Cd2CuO8V2 [P-1], (011) slab, from the bulk band edges; ML-HSE06; CBM depth below vacuum: 4.33 eV
CaNiO4Pd [Imma], (101) slab, from the bulk band edges; ML-r²SCAN+U; CBM depth below vacuum: 2.49 eV
Bi3SbSe4S4 [Cm], (100) surface, from the bulk band edges; ML-r2SCAN; CBM depth below vacuum: 4.75 eV
SrTaCd2SbO8 [P21], (10-1) surface, from the bulk band edges; ML-HSE06; CBM depth below vacuum: 3.51 eV
ZnHg2S3 [Cmc21], (100) surface, from the bulk band edges; ML-r²SCAN+rVV10; CBM depth below vacuum: 5.21 eV
Sr2AgF7 [P21], (10-1) surface, from the bulk band edges; ML-r2SCAN; CBM depth below vacuum: 6.87 eV
As2MgSn [I-42d], (101) slab, from the bulk band edges; ML-HSE06; CBM depth below vacuum: 3.55 eV
F6PdZr [R-3], (0001) slab, from the bulk band edges; ML-HSE06; CBM depth below vacuum: 5.30 eV
NaYSe2 [R-3m], (10-14) surface, from the bulk band edges; ML-HSE06; CBM depth below vacuum: 2.85 eV
F5K2PdTl [P4/mbm], (111) slab, from the bulk band edges; ML-r2SCAN; CBM depth below vacuum: 3.71 eV
Bi2SrZn2 [P-3m1], (10-11) slab, from the bulk band edges; ML-r²SCAN+rVV10; CBM depth below vacuum: 3.66 eV
Cl21Hf2K2Li5Zn3 [P2_1/m], (011) slab, from the bulk band edges; ML-r²SCAN+rVV10; CBM depth below vacuum: 3.40 eV
BCu2GaS3Se [Aea2], (011) slab, from the bulk band edges; ML-r2SCAN; CBM depth below vacuum: 3.64 eV
Ca5Li2S8Si4 [P-3m1], (0001) slab, from the bulk band edges; ML-r2SCAN; CBM depth below vacuum: 2.68 eV
AmBi2IO4 [P4/mmm], (111) slab, from the bulk band edges; ML-HSE06; CBM depth below vacuum: 3.74 eV
BaO3Sn2 [C2/m], (20-1) slab, from the bulk band edges; ML-r2SCAN; CBM depth below vacuum: 2.55 eV
Ca2Ga2S5 [P212121], (001) surface, from the bulk band edges; ML-HSE06; CBM depth below vacuum: 2.93 eV
La2O4Sr [I4_1/a], (110) slab, from the bulk band edges; ML-HSE06; CBM depth below vacuum: -0.21 eV
GeO5SnSr [C2/c], (510) slab, from the bulk band edges; ML-r2SCAN; CBM depth below vacuum: 3.97 eV
rubidium hexachlorostannate [Fm-3m], (331) slab, from the bulk band edges; ML-r²SCAN+rVV10; CBM depth below vacuum: 4.72 eV
Ba2F3I [P2], (010) slab, from the bulk band edges; ML-HSE06; CBM depth below vacuum: 0.88 eV
K2O8P2RbSc [P-3m1], (0001) slab, from the bulk band edges; ML-HSE06; CBM depth below vacuum: 0.33 eV
Na5Nb2O9Pd [P31m], (0001) slab, from the bulk band edges; ML-HSE06; CBM depth below vacuum: 2.11 eV
AlNd3S7Se [P6_3], (10-10) slab, from the bulk band edges; ML-r2SCAN (remark: 4f levels left out); CBM depth below vacuum: 3.79 eV
BrHK2O [P2_1/m], (100) slab, from the bulk band edges; ML-HSE06; CBM depth below vacuum: 0.59 eV
Bi2Ni2S5 [P-3], (10-11) surface, from the bulk band edges; ML-r²SCAN+rVV10; CBM depth below vacuum: 4.59 eV
Tl2LiVCl6 [P-1], (102) surface, from the bulk band edges; ML-HSE06; CBM depth below vacuum: 4.62 eV
iodyl fluoride [P2_12_12_1], (101) slab, from the bulk band edges; ML-HSE06; CBM depth below vacuum: 4.03 eV
O6Pb2TcTi [C2/m], (40-1) slab, from the bulk band edges; ML-HSE06; CBM depth below vacuum: 3.26 eV
dolomite-type B2MnO6Sn, (10-14) slab, from the bulk band edges; ML-r²SCAN+U; CBM depth below vacuum: 3.69 eV
Br2Pr2SeTe [P-1], (011) slab, from the bulk band edges; ML-r²SCAN+rVV10 (remark: 4f levels left out); CBM depth below vacuum: 4.25 eV
Br6MgMnZn [I-4m2], (114) slab, from the bulk band edges; ML-HSE06; CBM depth below vacuum: 3.40 eV